Estimated by a model fitted to DFT

We ran ML-HSE06 on P on Si's site next to Zn on Si's site in β-Si3N4 and found that its association energy for P_Si(+1) + Zn_Si(0) → P_Si–Zn_Si(+1) is 0.44 eV.
We ran ML-predicted HSE06 on a nearest-neighbor pair of Ti in place of one Zr atom and a Na_Zr substitution in monoclinic ZrO2 (P21/c) and found that its equilibrium binding energy at the conduction band's bottom is -0.51 eV.
When one Al atom in place of a host In atom adjacent to C at a site normally held by P in zinc-blende InP is calculated with ML-HSE06, the complex binding energy, Al_In(0) + C_P(-1) → Al_In–C_P(-1) is -0.08 eV.
When a complex of C substituting for W and O at a site normally held by Se at nearest-neighbour separation in 2H-WSe2 (P63/mmc) is calculated with ML-estimated HSE06, the equilibrium binding energy at mid-gap is 0.11 eV.
When Br on O's site next to interstitial N in baddeleyite-type HfO2 is calculated with ML-predicted HSE06, the binding energy (positive if they attract) (Br_O(+1) + N_i(+3) → Br_O–N_i(+4)) is -0.05 eV.
When H at an interstitial site with the Sr-on-C substitution as its nearest neighbour in C (Fd-3m) is calculated with surrogate HSE06, the pair binding energy (Sr_C(-1) + H_i(0) → Sr_C–H_i(-1)) is 3.77 eV.
We ran ML-estimated HSE06 on a pair made of interstitial vanadium and a substitutional Te dopant in Si (silicon) and found that its complex binding energy (positive = bound) for Fermi energy at the conduction band edge is 0.98 eV.
When Al on the Sn sublattice directly beside Lu substituting for Sn in rutile SnO2 is calculated with surrogate HSE06, the binding energy (positive if they attract) (between neutral defects) is 0.92 eV.
When substitutional Cl on the C sublattice paired with Sb in place of one Si atom in 4H-SiC (P63mc) is calculated with surrogate HSE06, the binding energy (Fermi level at mid-gap) is -0.49 eV.
When a nearest-neighbor pair of an extra, interstitial fluorine atom and a Be_i interstitial in cubic In2O3 is calculated with ML-predicted HSE06, the association energy for Be_i(+2) + F_i(0) → Be_i–F_i(+2) is 0.34 eV.
We ran estimated HSE06 on the first-neighbour pair formed by an interstitial Co atom and the F interstitial in wurtzite GaN and found that its energy gain upon Co_i(+2) + F_i(-1) → Co_i–F_i(+1) is 1.42 eV.
When Ga replacing a Ti atom paired with a S_O substitution in rutile TiO2 is calculated with surrogate HSE06, the energy lowering upon pairing, Ga_Ti(-1) + S_O(+4) → Ga_Ti–S_O(+3) is 0.86 eV.
We ran ML-HSE06 on a complex of a F_O substitution and a La atom occupying an In site in crystalline InGaZnO4, with Ga and Zn ordered in rows and found that its binding energy (positive if they attract) (Fermi level at mid-gap) is 0.18 eV.
We ran surrogate HSE06 on the Fe_Mo-Nb_Mo complex in 2H-MoS2 (P63/mmc) and found that its binding energy when E_F lies at the conduction band's bottom is -0.13 eV.
When C on O's site next to Lu on Al's site in alpha-Al2O3 (R-3c) is calculated with ML-HSE06, the complex binding energy for total charge +6 is 0.56 eV.
We ran estimated HSE06 on a nearest-neighbor pair of N replacing an O atom and Mo at a Ga site in β-Ga2O3 and found that its fixed-charge binding energy (q = +4) is -0.82 eV.